# Neural-network predictions (not calculations)

[ML-r²SCAN] tetragonal PrTeSeClO5 (P4/nmm, tetragonal): total (electronic + ionic) dielectric constant = 15.0
[ML-HSE06 with spin–orbit coupling] junction between Hg0.375Zn0.625S0.9375Se0.0625 and InxAl1−xAs (x = 0.625) grown on InP(001) (remark: this method failed a lab check): E_v(Hg0.375Zn0.625S0.9375Se0.0625) - E_v(In0.625Al0.375As) = -0.63 eV
[ML-r2SCAN+U and HSE06] monoclinic Cr(BF4)F2 (P2/c, monoclinic): total (electronic + ionic) dielectric constant = 4.10
[ML-r2SCAN+rVV10] tetragonal CdZn4Se5 (I-4m2, tetragonal): predicted bandgap energy = 1.56 eV
[ML-r2SCAN+rVV10] monoclinic BAuTe4 (P2/m, monoclinic): predicted bandgap energy = 0.00 eV
[ML-r2SCAN+rVV10] monoclinic Rb3CeSb2Te6 (C2/m, monoclinic): B_0 = 28.2 GPa
[ML-r2SCAN on a learned potential's paths] trigonal HfTh6Zr2Ti3 (P3m1, trigonal), titanium vacancy diffusion, path: the easiest: activation barrier for hopping = 1.07 eV
[ML-r2SCAN with hybrid band edges] interface between La0.8Zr0.2O1.6 and GaN (remark: a learned potential made the glass; this method failed a lab check): ΔE_c (La0.8Zr0.2O1.6 relative to GaN) = 1.75 eV
[ML-r²SCAN] rhombohedral MgGa2TiO6 (R3, rhombohedral): effective mass of electrons = 4.3 mₑ
[ML-HSE] LaSb3O6 (P6322) (remark: without LO-TO splitting): highest Γ-point phonon frequency = 754 cm⁻¹
[ML-r2SCAN+rVV10] MnF2(110) on Na2S5(110) (remark: this method failed a lab check): interface separation energy = 0.56 J m-2
[ML-r2SCAN+U] NbVO5 (Pnma): optical permittivity ε_opt = 4.66
[ML-HSE06 with spin–orbit coupling] junction between InAs1−xPx (x = 0.375) and AlxGa1−xAs (x = 0.75) grown on GaAs(001) (remark: this method failed a lab check): E_v(InAs0.625P0.375) - E_v(Al0.75Ga0.25As) = 0.55 eV
[ML-r2SCAN+rVV10] amorphous B75Al25 oxide (remark: a learned potential made the glass): ΔE_f = -2.68 eV atom⁻¹
[ML-r²SCAN] monoclinic Rb4WS5 (P21/m, monoclinic): ΔH_f = -1.15 eV atom⁻¹
[an ML model of a learned potential] amorphous Ga13Si6Ge7S74: density = 2.33 g/cm3